{"compound": "Zn(0001)/single-layer SnS2 contact", "method": "ML-r2SCAN+rVV10", "unrelaxed work of separation [J/m²]": 0.5}
{"compound": "monolayer arsenene on NiAl(110)", "method": "ML-r2SCAN+rVV10", "unrelaxed work of separation [J/m²]": 1.1}
{"compound": "monolayer PdS2 on Cu(111)", "method": "ML-r2SCAN+rVV10", "unrelaxed work of separation [J/m²]": 1.3}
{"compound": "Ti2CCl2/single-layer WS2 contact", "method": "ML-r2SCAN+rVV10", "unrelaxed work of separation [J/m²]": 0.3}
{"compound": "TiSe2/single-layer BiOCl contact", "method": "ML-r2SCAN+rVV10", "unrelaxed work of separation [J/m²]": 0.2}
{"compound": "CuZn(110)/single-layer GaSe contact", "method": "ML-r2SCAN+rVV10", "unrelaxed work of separation [J/m²]": 0.3}
{"compound": "VTe2/single-layer MoSSe (S side down) contact", "method": "ML-r2SCAN+rVV10", "unrelaxed work of separation [J/m²]": 0.3}
{"compound": "Cu3Au(111)/single-layer PdSe2 contact", "method": "ML-r2SCAN+rVV10", "unrelaxed work of separation [J/m²]": 1.5}
{"compound": "monolayer Bi2Te3 on Ir(100)", "method": "ML-r2SCAN+rVV10", "unrelaxed work of separation [J/m²]": 2.9}
{"compound": "Tl(0001)/single-layer ZrSe2 contact", "method": "ML-r2SCAN+rVV10", "unrelaxed work of separation [J/m²]": 0.6}
{"compound": "Y(0001)/single-layer WSe2 contact", "method": "ML-r2SCAN+rVV10", "unrelaxed work of separation [J/m²]": 1.8}
{"compound": "Pt(110)/single-layer ZrSe3 contact", "method": "ML-r2SCAN+rVV10", "unrelaxed work of separation [J/m²]": 2.2}
{"compound": "TiN(100)/single-layer α-In2Se3 (octahedral In down) contact", "method": "ML-r2SCAN+rVV10", "unrelaxed work of separation [J/m²]": 1.0}
{"compound": "ZrSiS/single-layer GaSe contact", "method": "ML-r2SCAN+rVV10", "unrelaxed work of separation [J/m²]": 0.3}
{"compound": "Tl(0001)/single-layer h-BN contact", "method": "ML-r2SCAN+rVV10", "unrelaxed work of separation [J/m²]": 0.3}
{"compound": "Pt(111)/single-layer BiOCl contact", "method": "ML-r2SCAN+rVV10", "unrelaxed work of separation [J/m²]": 0.5}
{"compound": "monolayer WSe2 on IrO2(110)", "method": "ML-r2SCAN+rVV10", "unrelaxed work of separation [J/m²]": 0.5}
{"compound": "monolayer GeSe on Cd(10-10)", "method": "ML-r2SCAN+rVV10", "unrelaxed work of separation [J/m²]": 0.5}
{"compound": "VTe2/single-layer PtS2 contact", "method": "ML-r2SCAN+rVV10", "unrelaxed work of separation [J/m²]": 0.3}
{"compound": "monolayer SnS2 on 1T-TaSe2", "method": "ML-r2SCAN+rVV10", "unrelaxed work of separation [J/m²]": 0.2}
{"compound": "HfN(100)/single-layer WSSe (S side down) contact", "method": "ML-r2SCAN+rVV10", "unrelaxed work of separation [J/m²]": 1.4}
{"compound": "PtTe/single-layer MoS2 contact", "method": "ML-r2SCAN+rVV10", "unrelaxed work of separation [J/m²]": 0.3}
{"compound": "Cd(0001)/single-layer MoSSe (Se side down) contact", "method": "ML-r2SCAN+rVV10", "unrelaxed work of separation [J/m²]": 0.5}
{"compound": "monolayer PdS2 on Ag(100)", "method": "ML-r2SCAN+rVV10", "unrelaxed work of separation [J/m²]": 0.8}